Approximate values: calculated results with some random noise added.

For reference, the approximate r2SCAN meta-GGA segregation energy per defect for the Mo Σ9(114) grain boundary with S at interstitial site 1 (2× supercell) is about -2.47 eV.
The entry for the Ru (10-13) grain boundary (structure 2) with substitutional S at the tight site records the approximate r2SCAN meta-GGA segregation energy per defect as about -1.9 eV.
For a Σ13(510) CSL boundary in Mo decorated interstitially with S in void 1 and O in void 2, we find the approximate r2SCAN meta-GGA segregation energy per defect to be about -2.72 eV.
Approximate r2SCAN meta-GGA segregation energy per defect for a Σ9(221) grain boundary in Ir with H in hole 1 and H in hole 3: about -0.68 eV.
Evaluating the segregation energy per defect for the Σ3(111) GB of Ir with H_i at site 1 and C_Ir at the tight site with approximate r2SCAN (Ansatz, relaxing) gives about -0.81 eV.
When a Σ3(112) grain boundary in Cu with O in hole 3, in a 2-fold cell is treated with approximate r2SCAN (VASP, on a learned potential's structure, cutoff ev: 450, mesh ang: 32), the segregation energy per defect is about -1.03 eV.
Using approximate r2SCAN meta-GGA, we find that the segregation energy per defect for a 2-fold supercell of the molybdenum Σ3(111) grain boundary containing interstitial carbon at position 1 is about -2.12 eV.
With the approximate r2SCAN (Ansatz, on a learned potential's structure, mesh ang: 24, spin orbit: True) functional, the segregation energy per defect for the Ir Σ11(113) grain boundary with Si substituted at the tight site works out to -0.59 eV.
For reference, the approximate r2SCAN (Ansatz, relaxing) segregation energy per defect for a (10-11) GB in Ru with S substituting for Ru at the site of large Voronoi volume is -0.42 eV.
According to approximate r2SCAN meta-GGA, the segregation energy per defect for the second structural variant of the Σ9(114) boundary in tungsten with one chlorine atom occupying interstice 2 and another replacing the host atom at the loosely packed site equals -2.8 eV.
In this work, the segregation energy per defect for a Σ13(134) grain boundary in Mo with O in hole 1 at the approximate HSE06 (VASP, on a learned potential's structure, coarse mesh) level is about -2.9 eV.
Within approximate r2SCAN meta-GGA, the segregation energy per defect for a Σ7(123) grain boundary in Ir with S in hole 1 and S in hole 2 comes to -1.7 eV.
For a Σ5(310) grain boundary in W with O in hole 1, the approximate r2SCAN (Ansatz, on a learned potential's structure, mesh ang: 24) segregation energy per defect is -3.24 eV.
Checked the approximate r2SCAN (Ansatz, on a learned potential's structure, mesh ang: 32) segregation energy per defect for the Σ3(111) GB in Mo with a vacancy at its large-volume site, in a 2× supercell and got -2.13 eV.
Within approximate r2SCAN (Ansatz, relaxing), the segregation energy per defect for the Si-doped Cu Σ19(331) grain boundary (interstitial site 1) comes to about -0.39 eV.
The segregation energy per defect that approximate r2SCAN (Ansatz, on a learned potential's structure, mesh ang: 45) assigns to a Σ5(310) grain boundary in copper with sulfur occupying interstice 1 and oxygen replacing the host atom at the spacious site is -1.1 eV.
